A fitted model's guesses for real and hypothetical materials (not first-principles results)

Compound	Theory	Remark	Formation energy [eV/atom]
a-ITZO (Sn:Zn:In = 47:41:12)	ML-r²SCAN+rVV10	a learned potential made the glass	-1.70
Ti-B-Zn metallic glass (28 at.% B and 7 at.% Zn, balance Ti, density 2.527 g/cm³)	ML-r²SCAN+rVV10	a learned potential made the glass	-0.12
a-Sn-Si-In-Zn-O (cation ratio Sn:Si:In:Zn = 53:21:16:10)	ML-r²SCAN+rVV10	a learned potential made the glass	-1.98
a-Si₀.₇₁C₀.₂₉:H (31 at.% H, density 2.307 g/cm³)	ML-r²SCAN+rVV10	a learned potential made the glass	0.14
a-Si-P-Al-B-O (cation ratio Si:P:Al:B = 69:16:8:7)	ML-r²SCAN+rVV10	a learned potential made the glass	-2.84
amorphous Ni28Zr67Cu5	ML-r2SCAN	a learned potential made the glass	-0.14
Co-B-Ta-Nb metallic glass (31 at.% B, 22 at.% Ta and 14 at.% Nb, balance Co)	ML-r2SCAN	a learned potential made the glass	-0.20
a-La-Y-Hf-O (cation ratio La:Y:Hf = 45:33:22)	ML-r²SCAN+rVV10	a learned potential made the glass	-3.77